# Output of a DFT surrogate for materials that may not exist (not calculations)

Co1 Ge1 Ti1 (space group #194) by ML-r2SCAN → lowest plasmon energy 19 eV
Ni2AlGe (space group P21) by ML-r2SCAN → lowest plasmon energy 19 eV
YbGa2Si2 (space group I4/mmm) by ML-r2SCAN → lowest plasmon energy 15 eV
Ba2 Cu1 Pb1 (space group #160) by ML-r²SCAN+rVV10 → lowest plasmon energy 8 eV
CoNiP4 (space group Pnnm) by ML-r2SCAN → lowest plasmon energy 22 eV
Hf1 Mn1 Ni1 Ti5 (space group #107) by ML-r2SCAN → lowest plasmon energy 15 eV
Al1 Fe1 Sn3 Sr1 (space group #10) by ML-r2SCAN → lowest plasmon energy 13 eV
SrMg5Ga6 (space group Cm) by ML-r2SCAN → lowest plasmon energy 12 eV